MnW on amorphous ZrO2
functional: ML-DFT-r2SCAN
remark: a learned potential made the glass
work of separation W_sep without relaxation: 3.20 J/m²

Sn (I41/amd), dilute Ru solute
functional: ML-DFT-r2SCAN
solution energy E_sol (elemental solute reference): 0.96 eV

Nd₃HgPt₃TaO₁₄ (Amm2, No. 38)
functional: ML-DFT-r2SCAN
incompressibility: 185 GPa

NaYO₃ (Pnma, No. 62), (001) surface plane
functional: ML-DFT-r2SCAN
E_vac − E_VBM: 4.68 eV

Y₃ScO₆ (Cmc2₁, No. 36), Pd at the Sc position
functional: ML-DFT-HSE06
remark: further charges may be stable
(0/−) level relative to the valence band maximum: 2.38 eV

ZrOs2 on ZnO(000-1)
functional: ML-r²SCAN with HSE06 band edges
remark: this method failed a lab check
n-SBH: 0.19 eV

melt-quenched amorphous (B₀.₄₂Al₀.₃₆Lu₀.₂₂)₂O₃
functional: ML-r²SCAN with HSE06's shift
remark: a learned potential made the glass; this method failed a lab check
predicted E_g (Tauc): 6.40 eV

tetragonal Ni₃P(100) on a hexagonal Na₃P(0001) substrate
functional: ML-r²SCAN+rVV10
remark: this method failed a lab check
work of separation (WoS): 1.42 J/m²

YMn4Sn2PdPt (I4/mmm), (301) surface
functional: ML-DFT-r2SCAN
electron work function: 4.07 eV

In₄SiTe (C2/c, No. 15)
functional: ML-DFT-r2SCAN
E_form: -0.03 eV per atom

ZrPt₅Au₂ (Fmmm, No. 69)
functional: ML-DFT-r2SCAN
E_form: -0.51 eV per atom

Na₃Ag₄HgP₁₃ (P2₁/c, No. 14)
functional: ML-DD-r²SCANH with spin-orbit coupling
predicted E_g: 1.67 eV

oxygen (Im3̄m, No. 229), neutral monovacancy, under oxygen-rich conditions
functional: ML-DFT-r2SCAN
formation energy E_f: 1.07 eV

BaDy₂CuO₅ (I4/mcm, No. 140)
functional: ML-DFT-r2SCAN
remark: 4f levels left out
predicted E_g: 0.91 eV

Ba₄FeCoS₆ (P1̄, No. 2)
functional: ML-GW (G₀W₀@r²SCAN)
predicted E_g: 1.48 eV

LiMnGaO₃ (C222, No. 21)
functional: ML-DFT-HSE06
predicted E_g: 2.83 eV

BaBi₄Ge₃O₁₃ (P3̄, No. 147), (0001) surface plane
functional: ML-DFT-r2SCAN
E_vac − E_VBM: 5.14 eV

LuZn₁₁ (Pm3̄m, No. 221), (111) surface plane
functional: ML-DFT-r2SCAN
specific surface energy: 1.16 J/m²

1L-GeSe/TiTe₂
functional: ML-r²SCAN+rVV10 with HSE06 band edges
remark: this method failed a lab check
n-SBH: 1.62 eV

crystalline CuNb/amorphous HfSiO₄ interface
functional: ML-DFT-r2SCAN
remark: a learned potential made the glass; this method failed a lab check
effective workfunction Φ_eff: 4.13 eV

La₄CoSn (F4̄3m, No. 216)
functional: ML-DFT-r2SCAN
predicted E_g: 0.00 eV

Ti₂Al₂C (P3̄m1, No. 164)
functional: ML-r²SCAN+rVV10
predicted E_g: 0.00 eV

SrSb₂S₄ (Cc, No. 9)
functional: ML-G0W0 with spin-orbit coupling
predicted E_g: 2.50 eV

CsCl-type TmTl(110) on a cubic HfRu(111) substrate
functional: ML-r²SCAN+rVV10
remark: this method failed a lab check
work of separation (WoS): 3.58 J/m²

MgAl₂SiAs₄ (P4̄2m, No. 111), (110) surface plane
functional: ML-r²SCAN+rVV10
specific surface energy: 0.87 J/m²

Ba₂YAlO₅ (Imma, No. 74)
functional: ML-DFT-r2SCAN
E_form: -3.35 eV per atom

InNpO4 (P4/mmm)
functional: ML-DFT-r2SCAN
hole mass: 3.12 m0

Au(111) on an orthorhombic perovskite-structured LaGaO₃(100) substrate
functional: ML-r²SCAN+rVV10 with HSE06 band edges
n-SBH: 2.56 eV

La₄NiGe₂ (I4̄2d, No. 122)
functional: ML-DFT-r2SCAN
unscreened plasma frequency: 1.25 eV

In0.5625Ga0.4375P/In0.25Al0.3125Ga0.4375As on InP(001)
functional: ML-HSE06 + SOC
remark: this method failed a lab check
valence band discontinuity ΔE_v (positive if higher in In₀.₅₆₂₅Ga₀.₄₃₇₅P): -0.20 eV

amorphous Sb18Ga13Se41S28
functional: ML-r²SCAN+D3
remark: a learned potential made the glass
form. energy: -0.25 eV per atom

HgSi₈S (R3m, No. 160)
functional: ML-r²SCAN+rVV10
hole mass: 0.46 m0